# Output of a DFT surrogate for possibly hypothetical materials (not simulated directly)

Crystal & Space group & Theory & Poisson's ratio ν \\
\hline
Tc24Ni7Ir2Pd3Pt4 & Amm2 & ML-r2SCAN & 0.31 \\